Si0.6875Ge0.1875Sn0.125/MgS heterojunction, strained to Ge (110)
functional: ML-HSE06 with spin–orbit coupling
remark: this method failed a lab check
CBM of MgS relative to Si0.6875Ge0.1875Sn0.125: 0.7 eV